{"compound": "Cu5Fe3Ca3Cs5O12", "space_group": "R3m", "method": "ML-r²SCAN+U", "electron mass parallel to the c-axis [m₀]": 3.3}
{"compound": "PdAgNaF6", "space_group": "P-31c", "method": "ML-DFT-r2SCAN", "electron mass parallel to the c-axis [m₀]": 3.4}